{"compound": "F-43m TiPtSn(100) on P-3m1 Sm2O2Se(01-11)", "method": "ML-r²SCAN+rVV10 with HSE06 band edges", "remark": "4f levels left out", "valence band offset Ev(TiPtSn) − Ev(Sm2O2Se) [eV]": 1.42}
{"compound": "KNaMoF6 (potassium sodium molybdenum fluoride)", "space_group": "No. 96", "method": "ML-HSE06", "predicted Eg [eV]": 2.54}
{"compound": "RaN2O6", "space_group": "No. 20", "system": "migration of the O vacancy, ion charge: -2, path: the easiest", "method": "ML-HSE06 on a learned potential's paths", "barrier height for migration [eV]": 0.54}
{"compound": "CuZnGaTe3 (copper zinc gallium telluride)", "space_group": "No. 4", "method": "ML-r²SCAN+rVV10", "κL (avg., isotopically pure, 300 K, r2SCAN-BTE) [W/mK]": 9.5}
{"compound": "cubic hafnium oxide (111) deposited on zinc germanium nitride (010)", "method": "ML-r²SCAN+rVV10 with HSE06 band edges", "valence band offset Ev(HfO2) − Ev(ZnGeN2) [eV]": -1.20}
{"compound": "P-4m2 Si3Ge(112) [diamond structure (110)] on P21 S2O5(001), fit 2", "method": "ML-r²SCAN+rVV10 with HSE06 band edges", "valence band offset Ev(Si3Ge) − Ev(S2O5) [eV]": 3.25}
{"compound": "Fm-3m Pt(100) on P21/c La2SiO5(100)", "method": "ML-r²SCAN+rVV10 with HSE06 band edges", "remark": "this method failed a lab check", "n-type SBH [eV]": 3.43}
{"compound": "(10-11) BaB2Te6 surface", "space_group": "No. 155", "method": "ML-r²SCAN+rVV10", "E_vac − E_VBM [eV]": 5.10}
{"compound": "film of tin(100) on Sn-ended strontium stannate (010) (orthorhombic perovskite structure)", "method": "ML-r²SCAN+rVV10", "remark": "this method failed a lab check", "work of separation W_sep [J m⁻²]": 1.05}
{"compound": "Cu2MgGeTe4", "space_group": "No. 121", "system": "Li substitutional on Mg", "method": "ML-HSE06", "remark": "further charges may be stable", "trap level Et − Ev (0/1−) [eV]": 0.04}
{"compound": "Mo3Be/a-Al2O3 gate stack", "method": "ML-r²SCAN", "remark": "a learned potential made the glass", "unrelaxed work of separation [J m⁻²]": 2.33}
{"compound": "largely disordered W3Ir/a-HfSiO4 gate stack, with 7 interfacial O atoms per nm²", "method": "ML-r²SCAN", "remark": "a learned potential made the glass", "unrelaxed work of separation [J m⁻²]": 1.18}
{"compound": "CrMnSi2 (chromium manganese silicide)", "space_group": "No. 4", "system": "(110) face", "method": "ML-r²SCAN", "ΔE_S* (r2SCAN) [eV]": -1.72}
{"compound": "gallium arsenide covered by a-La0.9Mg0.1O1.45", "method": "ML-r²SCAN with hybrid band edges", "remark": "a learned potential made the glass; this method failed a lab check", "conduction band offset (La0.9Mg0.1O1.45 relative to GaAs) [eV]": 1.98}
{"compound": "Rh2RuS4 (rhodium ruthenium sulfide)", "space_group": "No. 12", "system": "(10-1) face", "method": "ML-r²SCAN+rVV10", "surface energy [J m⁻²]": 1.00}
{"compound": "intermetallic Sr3LaMgIn5", "space_group": "No. 150", "method": "ML-r²SCAN", "ωp [eV]": 2.96}
{"compound": "Ca3P (calcium phosphide)", "space_group": "No. 62", "system": "(101) face", "method": "ML-r²SCAN", "WF [eV]": 2.72}
{"compound": "Ni2FeS3 (nickel iron sulfide)", "space_group": "No. 47", "method": "ML-r²SCAN+rVV10", "predicted Eg [eV]": 0.00}
{"compound": "Fm-3m RbBr(110) on P-4m2 AlInAs2(112) [zincblende (110)], fit 3", "method": "ML-r²SCAN+rVV10 with HSE06 band edges", "valence band offset Ev(RbBr) − Ev(AlInAs2) [eV]": -2.87}
{"compound": "(110) SrSb2Te4 surface", "space_group": "No. 134", "system": "from the bulk band edges", "method": "ML-HSE06", "E_vac − E_VBM [eV]": 4.51}
{"compound": "CaZrO3 (calcium zirconium oxide)", "space_group": "No. 62", "system": "F interstitial", "method": "an ML model of the study of a defect (r²SCAN, against HSE06's band edges)", "remark": "further charges may be stable", "formation energy of the defect with the Fermi level at mid-gap, under growth conditions that favour it [eV]": 1.23}
{"compound": "Ag2InBSe4", "space_group": "No. 1", "method": "ML-r²SCAN", "E_form [eV per atom]": -0.30}
{"compound": "monolayer PbI2 on 1T-TaSe2", "method": "ML-r²SCAN+rVV10", "unrelaxed work of separation W_sep [J m⁻²]": 0.21}
{"compound": "ScMn3Si (scandium manganese silicide)", "space_group": "No. 12", "method": "ML-r²SCAN", "E_form [eV per atom]": -0.30}
{"compound": "amorphous GaSeS (atomic ratio Ga:Se:S = 30:52:18)", "method": "ML-r²SCAN+rVV10", "remark": "a learned potential made the glass", "Young modulus [GPa]": 26.2}
{"compound": "ferric oxide (0001) deposited on cubic zirconia(111)", "method": "ML-r²SCAN+rVV10 with HSE06 band edges", "valence band offset Ev(Fe2O3) − Ev(ZrO2) [eV]": 1.27}
{"compound": "aluminum arsenide (110) covered by indium(001), fit 2", "method": "ML-r²SCAN+rVV10", "remark": "this method failed a lab check", "work of separation W_sep [J m⁻²]": 0.68}
{"compound": "Y4SbCu3", "space_group": "No. 25", "method": "ML-r²SCAN", "predicted Eg [eV]": 0.00}
{"compound": "Mg5Cd3Ta4O18 (magnesium cadmium tantalum oxide)", "space_group": "No. 143", "method": "ML-HSE06", "predicted Eg [eV]": 5.11}
{"compound": "Ca10Al6In4Ge15 (calcium aluminum indium germanide)", "space_group": "No. 12", "method": "ML-r²SCAN", "E_form [eV per atom]": -0.50}
{"compound": "BaSiP2", "space_group": "No. 15", "method": "ML-r²SCAN", "average electron effective mass [mₑ]": 0.44}
{"compound": "amorphous B22.3Al7.8P7.1O62.8", "method": "ML-r²SCAN+rVV10", "remark": "a learned potential made the glass", "energy of formation ΔEf [eV per atom]": -2.62}